Compound, Theory, Electron barrier [eV]
W (110)/diamond-type C (111), ML-r2SCAN+rVV10 with HSE06 band edges, 4.1
CoAl (110)/ScN (001), ML-r2SCAN+rVV10 with HSE06 band edges, -0.1
RuAl (110)/LiTaO3 (11−20), ML-r2SCAN+rVV10 with HSE06 band edges, 1.5
Cr (110)/4H-type SiC (10−10), ML-r2SCAN+rVV10 with HSE06 band edges, 1.5
CuAu (101)/SrSnO3 (001), ML-r2SCAN+rVV10 with HSE06 band edges, 0.6
Re (0001)/Li2O (110), ML-r2SCAN+rVV10 with HSE06 band edges, 3.4
CuZn (110)/Sc2Si2O7 (110), ML-r2SCAN+rVV10 with HSE06 band edges, 1.9
Pt (111)/YAlO3 (010), ML-r2SCAN+rVV10 with HSE06 band edges, 4.6
Tl (0001)/corundum-type In2O3 (01−12), ML-r2SCAN+rVV10 with HSE06 band edges, -0.2
Tl (0001)/BaO (110), ML-r2SCAN+rVV10 with HSE06 band edges, 0.7
Ni (001)/YAlO3 (010), ML-r2SCAN+rVV10 with HSE06 band edges, 4.0
Sc (0001)/NaTaO3 (010), ML-r2SCAN+rVV10 with HSE06 band edges, 0.0